Ge5Sr4Zn in C2/m, #12 | ML-DFT-r2SCAN | predicted band gap 0.00 eV
F4NaTm in P3, #143 | ML-DFT-HSE06 (remark: 4f levels left out) | predicted band gap 9.83 eV
delafossite PtCoO2 (0001)/cubic Pd3Sn (110) stack | ML-r²SCAN+rVV10 (remark: this method failed a lab check) | work of separation 4.65 J/m²
BaSi5 in P6/mmm, #191 | ML-DFT-r2SCAN | phonon-limited resistivity at 300 K 22.5 μΩ cm
(100) Ca2PbSe4 surface in Cmmm, #65 | ML-r²SCAN+rVV10 | surface energy 0.44 J/m2
ordered KRbSn2Te2.5Se2.5 in Cm, #8 | ML-r²SCAN+rVV10 | energy of formation -0.74 eV/atom
GaAs0.9375P0.0625/Al0.875Ga0.125As0.8125P0.1875 heterostructure on a (001) GaAs0.375P0.625 substrate | ML-HSE06+SOC (remark: this method failed a lab check) | hole barrier from the first layer into the second 0.61 eV
tetragonal AlInP2 (100) [zincblende (110)]/γ-Bi2MoO6 (100) stack, fit 2 | ML-r²SCAN+rVV10 with HSE06 band edges | valence offset (film less substrate) 2.19 eV
Cl8Li3MgNa3 in R-3m, #166 | ML-DFT-r2SCAN | shear modulus 16.1 GPa
monolayer PdS2 on Cu(111) | ML-r²SCAN+rVV10 | unrelaxed work of separation 1.29 J/m²
BaGaKO6W in P3m1, #156 | ML-DFT-r2SCAN | predicted band gap 3.36 eV
Mg2(CH2O2N)(LaO3) in P21 | ML-DFT-HSE06 | predicted band gap 5.85 eV
GaInSe3 in Cmc2_1, #36 | ML-DD-r²SCANH with spin-orbit coupling | predicted band gap 1.97 eV
In2SbTe2 in C2/m, #12 | ML-DFT-r2SCAN | electronic permittivity by r2SCAN 11.7
BaGaHSn in P3m1, #156, B_Sn | ML-r²SCAN with HSE06 band edges (remark: further charges may be stable) | transition level above valence band (0/-1) 0.18 eV
Zr2AlGaSbTe in Pm, (011) surface | ML-DFT-PBEsol | work function 4.22 eV